| compound | space group | system | method | remark | result |
|---|---|---|---|---|---|
| LaAsS₄ | P2₁/c, #14 | - | ML-r2SCAN | - | static dielectric constant 11 |
| (11-21)-oriented LaYIn₆O₁₂ surface | P6/mmm, #191 | from the bulk band edges | ML-HSE06 | - | ionization potential 7.0 eV |
| amorphous Si70Ti17Sc13 oxide | - | - | ML-r2SCAN | a learned potential made the glass | estimated gap with tail states 3.4 eV |
| junction between In₀.₃₁₂₅Ga₀.₆₈₇₅As₀.₃₇₅P₀.₆₂₅ and Al₀.₃₁₂₅Ga₀.₆₈₇₅P, pseudomorphic on GaAs(001) | - | - | ML-HSE06 + SOC | this method failed a lab check | hole barrier from the first layer into the second 0.2 eV |
| In (indium) | Fm-3m, #225 | dilute limit of Ag doping | ML-r2SCAN | - | heat of solution from its element 0.2 eV |
| Be₄AlInAg₂Te₈ | F222, #22 | - | ML-r²SCAN+rVV10 | - | estimated band gap 1.4 eV |
| Hf₇O₁₁N₂ | P1, #1 | - | ML-r²SCAN+rVV10 | - | hole mass 5 m_e |
| TiCrP | P-62m | - | ML-PBEsol | - | estimated band gap 0.0 eV |
| Pd15InBi4 | P4/mmm | - | ML-r2SCAN | - | formation energy -0.3 eV per atom |
| (210)-oriented Cs₆SbAsSe₈ surface | P-4m2, #115 | - | ML-r²SCAN+rVV10 | - | surface energy 0.3 J/m² |
| La₆CP₂Se₃ | C2/m, #12 | - | ML-r²SCAN+rVV10 | - | estimated band gap 0.0 eV |
| (001)-oriented Mn₅Si surface | P4/mmm, #123 | - | ML-r2SCAN | - | work function 4.5 eV |